Estimates for ideal, clean interfaces

1. Im-3m Nb(110) on R-3 CaSnO3(10-14): ML-r2SCAN+rVV10 (remark: this method failed a lab check: work of separation) work of separation 2.8 J/m²
2. CuS$_2$ (110)/Ba$_2$MgWO$_6$ (110) interface: ML-r2SCAN+rVV10 (remark: this method failed a lab check: work of separation) work of separation 0.7 J/m²
3. Pnnm Pd2B(110) on I4/mmm Ba2ZnN2(110): ML-r2SCAN+rVV10 (remark: this method failed a lab check: work of separation) work of separation 1.5 J/m²
4. TbTe (100)/W$_5$Si$_3$ (100) interface: ML-r2SCAN+rVV10 work of separation 1.8 J/m²
5. CoSi$_2$ (110)/Nb$_3$Sn (110) interface: ML-r2SCAN+rVV10 work of separation 4.3 J/m²
6. cubic CdSe (110)/Cu$_2$SiS$_3$ (010) interface: ML-r2SCAN+rVV10 work of separation 0.3 J/m²
7. P21 HfZrO4(102) [ferroelectric hafnia (210)] on Pbca HfO2(011): ML-r2SCAN+rVV10 work of separation 3.5 J/m²
8. R3c BiFeO3(11-20) on F-43m InSb(110): ML-r2SCAN+rVV10 work of separation 0.7 J/m²